Rough figures, taken from calculations and perturbed at random

Compound; System; Functional; Remark; Charge-state transition level (0/−1) referenced to the VBM [eV]
4H-silicon carbide; carbon vacancy adjacent to chlorine incorporated on the carbon sublattice (VC–ClC); approximate HSE06; "Cl_C–v_C(0) has rearranged away from the named sites; Cl_C–v_C(-1) has rearranged away from the named sites"; 2.66